* monoclinic silicon disulfide (P21/c, No. 14), F_S, growth conditions giving the lowest defect formation energy: ML-r2SCAN+rVV10 with HSE06 band edges (remark: further charges may be stable) formation energy E_f of the defect with charge +1 for a Fermi level at the top of the valence band -0.3 eV
* BaCaTi2Si2O10 (P21), at 300 K: ML-r²SCAN 100 × τ_4ph⁻¹/τ_total⁻¹ for heat-carrying modes 8
* orthorhombic AgBi2InS5 (Cmc21, No. 36), F_S, growth conditions giving the lowest defect formation energy: ML-r2SCAN with HSE06 band edges (remark: further charges may be stable) formation energy E_f of the defect with charge -1 for a Fermi level at the top of the valence band 2.5 eV
* Pbca HfO2(010) on I-42m Zr3GeO8(001): ML-r2SCAN+rVV10 closest atomic contact across the interface 2.1 angstrom
* I4/mmm In(110) on Cmcm BaPd(010): ML-r2SCAN+rVV10 junction contact potential 1.9 eV
* tetragonal Ni5Sn4Zr (P4/mmm, No. 123): ML-r²SCAN absorptive part of the interband relative permittivity at 1 eV 27
* Sc5Al2InGa (Cmmm): ML-r²SCAN elastic stiffness constant C33 120 GPa
* Ag(001) on a NaTaO3(001) substrate: ML-r2SCAN+rVV10 (remark: this method failed a lab check) interfacial work of adhesion (bounded above by 2γ of the metal) 0.6 J/m2
* triclinic C12H12GaBr3N2 (P-1, No. 2): ML-r2SCAN+rVV10 shifted to the HSE06 gap n(589 nm) 1.9
* cubic rubidium silver bismuth chloride (Fm-3m, No. 225): ML-HSEsol magnetic moment per atom 0.00 μB per atom
* triclinic C12H12BiAu3N2 (P-1, No. 2): ML-r2SCAN shifted to the HSE06 gap + SOC Abbe number Vd 9
* RbAuSe2 (P4/mbm): ML-r2SCAN + SOC r2SCAN Eg w/ SOC 1.0 eV
* Nd2MgTiSe6 (P21/c), at 300 K: ML-r²SCAN wave-like tunneling share of κL in percent 19
* triclinic As6O24Ta3V (P1, No. 1): ML-r2SCAN+U estimated dE_g/d ln V 0.1 eV
* monoclinic Al3CaGa5O13 (C2/c, No. 15): ML-r²SCAN vibrational Helmholtz free energy at 298 K 56 meV/atom
* orthorhombic CaO7SrV2 (Pnma, No. 62): ML-r²SCAN zero-point energy 70 meV/atom
* HfZr5Sn6 (Immm): ML-r²SCAN Fermi-level density of states g(EF) in the presence of SOC 0.44 per eV per atom
* BaSbF7 (P21/c): ML-r2SCAN + SOC r2SCAN Eg w/ SOC 4.7 eV
* orthorhombic AgGa2Rh (Cmcm, No. 63): ML-r²SCAN Debye temperature (ΘD) 306 K
* monoclinic CHf3N (C2/m, No. 12): ML-r²SCAN worst-axis resistivity scaling figure of merit ρ0 × λ 25 ×10⁻¹⁶ Ω m²
* monoclinic Cl6Cs2K2Pb (C2/m, No. 12): ML-r2SCAN+rVV10 shifted to the HSE06 gap Abbe number Vd 30
* Fr2AsN2H4 (C2/m): ML-r²SCAN splitting between the lowest and second-lowest conduction bands 0.9 eV
* orthorhombic ordered Hf0.5Zr1.5C (Imm2, No. 44): ML-r²SCAN vibrational Helmholtz free energy at 200 K 39 meV/atom
* monoclinic CsOTl (C2/m, No. 12): ML-r²SCAN vibrational Helmholtz free energy at 1000 K -502 meV/atom
* triclinic AgF2K (P1, No. 1): ML-r2SCAN shifted to the HSE06 gap ideal solar conversion efficiency of a 0.5 micron thick PV cell without phonon-assisted absorption 0 %
* tetragonal Ge2IIr2 (P4/nmm, No. 129): ML-r²SCAN absorptive part of the interband relative permittivity at 0.5 eV 20
* monoclinic AsPt3Te2 (C2/m, No. 12): ML-r²SCAN hyperbolic spectral bandwidth Δ(ħω) 0.00 eV
* triclinic CdMg3NiS7Sr2 (P1, No. 1): ML-r²SCAN E(lowest non-FM order) − E(FM) -7 meV per magnetic atom
* cubic Ni2O4Zr (Fd-3m, No. 227): ML-r2SCAN+U Debye temperature from the mean lattice vibrational frequency 657 K
* CaAlH5 (Pbcm): ML-r2SCAN + SOC spin splitting of the valence band 0.0 meV
* orthorhombic Be3P8Sb4Sn3 (Immm, No. 71): ML-r2SCAN+rVV10 absorptive part of the interband relative permittivity at 0.5 eV 18
* monoclinic Ba2F8Pu (Pc, No. 7): ML-r2SCAN shifted to the HSE06 gap birefringence (λ = 589 nm) 0.025